Surrogate-model predictions

1. film of HoTe(100) on Y₂C₃(100): ML-estimated r2SCAN+rVV10 work of separation 1.4 J/m²
2. film of TeO₂(110) on AgCuS(001): ML-estimated r2SCAN+rVV10 work of separation 0.8 J/m²
3. film of Ti₃AlC₂(0001) on HoTl(110): ML-estimated r2SCAN+rVV10 work of separation 3.1 J/m²
4. film of Ir(100) on CuAu(001): ML-estimated r2SCAN+rVV10 work of separation 4.68 J/m²
5. film of Ir₃Si₄(100) on VH₂(111): ML-estimated r2SCAN+rVV10 work of separation 2.16 J/m²
6. film of CuAu₃(110) on InGaO₃(0001): ML-estimated r2SCAN+rVV10 (remark: this method failed a lab check: work of separation) work of separation 1.42 J/m²
7. film of ErMg(110) on CoB(001): ML-estimated r2SCAN+rVV10 work of separation 3.84 J/m²
8. film of NbB₂(101̄1) on TaGe₂(0001): ML-estimated r2SCAN+rVV10 work of separation 3.13 J/m²
9. P4/nmm ZrS(001) on Pm-3m PrHg(111): ML-estimated r2SCAN+rVV10 work of separation 1.07 J/m²
10. P63/mmc Tb(0001) on Pm-3m ZrRu(110): ML-estimated r2SCAN+rVV10 work of separation 3.34 J/m²
11. film of TiRu(110) on Te(101̄0): ML-estimated r2SCAN+rVV10 (remark: this method failed a lab check: work of separation) work of separation 2.64 J/m²
12. film of NdPt₂(111) on VRh₃(111): ML-estimated r2SCAN+rVV10 work of separation 3.82 J/m²
13. film of CrSb(101̄0) on Mo(100): ML-estimated r2SCAN+rVV10 work of separation 3.59 J/m²
14. film of fcc Co(100) on WSe₂(0001): ML-estimated r2SCAN+rVV10 (remark: this method failed a lab check: work of separation) work of separation 1.05 J/m²
15. CoSi₂(111) covered by Al(111): ML-estimated r2SCAN+rVV10 (remark: this method has passed no lab check, and failed one on pairs that react) work of separation 2.34 J/m²
16. film of Zr₂InN(0001) on Pd₂B(101): ML-estimated r2SCAN+rVV10 work of separation 4.48 J/m²
17. I-42m NiSi3P4(102) on R-3c AlF3(01-12): ML-estimated r2SCAN+rVV10 work of separation 0.54 J/m²
18. film of ZnSiN₂(010) on AlInN₂(010) [wurtzite (10-10)]: ML-estimated r2SCAN+rVV10 work of separation 2.32 J/m²
19. I4/mcm Ta2Ni(101) on P63/mmc Hf(10-10): ML-estimated r2SCAN+rVV10 work of separation 4.47 J/m²
20. film of Zr(0001) on LaPt₂(111): ML-estimated r2SCAN+rVV10 work of separation 3.27 J/m²
21. MgB-terminated MgB₂(101̄4) covered by CuAu(101): ML-estimated r2SCAN+rVV10 (remark: this method has passed no lab check, and failed one on pairs that react) work of separation 2.43 J/m²
22. film of Pb₂O₃(101̄) on NiO(100): ML-estimated r2SCAN+rVV10 work of separation 1.12 J/m²
23. Rh(001) on Ca-ended CaZrO3(010) (orthorhombic perovskite structure): ML-estimated r2SCAN+rVV10 (remark: this method failed a lab check: a work of adhesion's change between two substrates) work of separation 1.45 J/m²
24. film of Ta₂N(101̄0) on Ba₃SiO₅(001): ML-estimated r2SCAN+rVV10 (remark: this method failed a lab check: work of separation) work of separation 1.66 J/m²
25. I-4 Ni3P(110) on Pa-3 PdAs2(100): ML-estimated r2SCAN+rVV10 work of separation 1.99 J/m²
26. film of HoS(100) on LuRh₂(100): ML-estimated r2SCAN+rVV10 work of separation 2.3 J/m²
27. I4/m Nb4N5(100) on Pnma PtSi(100): ML-estimated r2SCAN+rVV10 work of separation 2.25 J/m²
28. Fm-3m NaI(100) on R3m Ga3PO7(11-20): ML-estimated r2SCAN+rVV10 work of separation 1.06 J/m²
29. film of YGa₂(101̄1) on Y₂Si₂O₇(110): ML-estimated r2SCAN+rVV10 (remark: this method failed a lab check: work of separation) work of separation 1.32 J/m²
30. film of SiGe(110) on RuSi(110): ML-estimated r2SCAN+rVV10 work of separation 2.84 J/m²
31. film of Ta₂Se(001) on Xe(100): ML-estimated r2SCAN+rVV10 (remark: this method failed a lab check: work of separation) work of separation 0.17 J/m²
32. film of TiSe(101̄0) on Ba₃SnO(100): ML-estimated r2SCAN+rVV10 work of separation 1.11 J/m²